Rough figures, taken from calculations and perturbed at random.

Our approximate HSE06 estimate of the metastable transition level below conduction band (+1/0) for Ga on Mg's site next to interstitial H in MgO (Fm-3m) is 3.5 eV.
Result for a defect pair of O-site N and H at an interstitial site in cubic O3Sc2, approximate HSE06 level, metastable transition level below conduction band (-1/-2): about 2.73 eV.
The approximate HSE06 prediction for the metastable transition level below conduction band (+6/+5) of a defect pair of O-site C and Hf-site W in ordered Hf0.5Zr0.5O2 (Pc, an ordered alloy) (remark: the host may rearrange around C_O–W_Hf(+6); C_O–W_Hf(+6) may not be converged) is 2.8 eV.
This section concerns O-site C in o-HfO2 (Pca21) (remark: the host may rearrange around C_O(+6); C_O(+6) may not be converged), whose metastable transition level below conduction band (+6/+5) in approximate HSE06 is 2.6 eV.
The approximate HSE06 value of the metastable transition level below conduction band (+7/+6) for Al on La's site next to N on O's site in hexagonal La2O3 (P-3m1) (remark: the host may rearrange around Al_La–N_O(+7); Al_La–N_O(+7) may not be converged) is about 4.49 eV.
For the metastable transition level below conduction band (-1/-2) for a defect pair of Si-site P and H at an interstitial site in N2OSi2 (Cmc21), the approximate HSE06 value is 1.6 eV.
Based on approximate HSE06, the metastable transition level below conduction band (-1/-2) for Mg on B's site next to Mg on B's site in h-BN (P63/mmc) (remark: Mg_B–Mg_B can rearrange into a lower defect) is estimated at about 1.8 eV.
For a defect pair of Hf-site Al and an O-site vacancy in ferroelectric orthorhombic HfO2, we find the approximate HSE06 metastable transition level below conduction band (-2/-3) to be about 1.0 eV.
Approximate HSE06 metastable transition level below conduction band (+3/+2) for Ge on Ga's site next to S on O's site in β-Ga2O3 (C2/m): 2.73 eV.
If approximate HSE06 is used for a defect pair of Si-site Ge and a Si-site vacancy in α-quartz O2Si (P3221) (remark: Ge_Si–v_Si(-4) has rearranged away from the named sites; Ge_Si–v_Si(-4) may not be converged; Ge_Si–v_Si can rearrange into a lower defect), the resulting metastable transition level below conduction band (-3/-4) is 2.5 eV.
The value we adopt for the approximate HSE06 metastable transition level below conduction band (+2/+1) of a defect pair of O-site N and H at an interstitial site in GaInO4Zn (P2/m, an ordered alloy) is about 2.64 eV.
Approximate HSE06 puts the metastable transition level below conduction band (0/-1) for a defect pair of Si-site As and Si-site Ge in α-quartz O2Si (P3221) at 3.3 eV.
Going by approximate HSE06, the metastable transition level below conduction band (-1/-2) for Mg on Hf's site next to N on O's site in monoclinic HfO2 (P21/c) should be about 3.37 eV.
The approximate HSE06 result for the metastable transition level below conduction band (+1/0) of a defect pair of O-site N and an O-site vacancy in tetragonal GeO2 is 0.33 eV.
The table lists the approximate HSE06 metastable transition level below conduction band (+7/+6) for a defect pair of O-site C and Ga-site Ge in β-Ga2O3 (C2/m) (remark: the host may rearrange around C_O–Ge_Ga(+7); C_O–Ge_Ga(+7) may not be converged) as 2.79 eV.
In the case of As on Si's site next to F on O's site in α-quartz SiO2 (P3221), the metastable transition level below conduction band (-1/-2) from approximate HSE06 is 1.4 eV.
Entry for a defect pair of Hf-site Al and O-site S in monoclinic HfO2 (remark: a level of Al_Hf–S_O may be missing): approximate HSE06 metastable transition level below conduction band (+1/0) = 2.95 eV.
